crystal  symmetry  method  predicted E_gap [eV]
V3F10  Pmma  ML-HSE06  0.50
tetragonal RhPt6Au  P4/mmm  ML-HSE06  0.00
monoclinic Ca4Mg2CdHgSe8  C2/c  ML-DD-r2SCANH with spin-orbit coupling  2.20
trigonal C13H18N2OS  P31m  ML-HSE06  4.50
GaO(OH)  R3m  ML-HSE06  5.52
triclinic C15H13ClN4O  P-1  ML-G0W0 with spin-orbit coupling  4.77
CsNpSe2  P63/mmc  ML-HSE06  1.25
YMgPdGe  F-43m  ML-HSE06  0.00